Surrogate-model predictions

According to estimated HSE06, F occupying one O site paired with Sn substituting for Al at nearest-neighbour distance in α-Al2O3 (remark: shallow levels aren't counted) has a transition level above valence band (-2/-4) of 8.02 eV.

At the ML-HSE06 level, a Zr vacancy beside B in place of one Zr atom in monoclinic ZrO2 shows an association energy for B_Zr(-1) + v_Zr(0) → B_Zr–v_Zr(-1) of 0.97 eV.

According to estimated HSE06, one Be atom in place of a host C atom and the Cu_i defect on neighbouring sites in 4H-SiC (remark: shallow levels aren't counted) has a 0/-1 charge-state transition energy above the VBM of 1.09 eV.

At the ML-HSE06 level, one C atom in place of a host N atom paired with the N-on-Ga substitution at nearest-neighbour distance in wurtzite GaN [P63mc] (remark: shallow levels aren't counted) shows a transition level above valence band (+3/+1) of 0.28 eV.

According to ML-predicted HSE06, one Y atom in place of a host Si atom in the first coordination shell of the O_i defect in alpha-quartz SiO2 [P3221] (remark: shallow levels aren't counted) has a transition level above valence band (+1/0) of 1.38 eV.

At the ML-HSE06 level, the 1NN complex of a single Ga vacancy with the W-on-Ga substitution in β-Ga2O3 shows a complex binding energy with E_F at the conduction band's bottom of 0.92 eV.

According to ML-predicted HSE06, I on Si's site next to interstitial Mn in c-Si (remark: shallow levels aren't counted) has a transition level below conduction band (+2/+1) of 0.62 eV.

According to estimated HSE06, Cl on Ge's site next to Ga on Ge's site in diamond-cubic Ge [Fd-3m] (remark: shallow levels aren't counted) has a ε(+2/+1) above the valence band maximum of 0.35 eV.